Surrogate-model predictions

baddeleyite-type HfO<sub>2</sub>, N–Lu defect pair (N<sub>O</sub>–Lu<sub>Hf</sub>) by surrogate DFT-HSE06 → E<sub>bind</sub> (Fermi level at the conduction band minimum, positive means attraction) -0.42 eV
4H-SiC in P63mc, N on Si's site next to interstitial Cu by estimated DFT-HSE06 (remark: shallow levels aren't counted) → (2+/+) CTL above the VBM 1.01 eV
corundum Al<sub>2</sub>O<sub>3</sub> in R-3c, rhombohedral, interstitial Si diffusion, charge state -2 by estimated DFT-r2SCAN → migration barrier 1.9 eV